Machine-learning estimates, not calculations

ML-HSE06 hybrid DFT predicts that diffusion of interstitial titanium in zinc selenide (net charge 0) has a migration barrier of 1.17 eV.
ML-predicted HSE06 hybrid DFT predicts that diffusion of interstitial iron in polar orthorhombic hafnium oxide (Pca2₁) (net charge 0) has a migration barrier of 1.58 eV.
ML-r2SCAN meta-GGA predicts that I migration by the vacancy mechanism in SiC (P63mc) (4H, on C's site, paired with a vacancy of C, charge 0) has a migration barrier of 4.12 eV.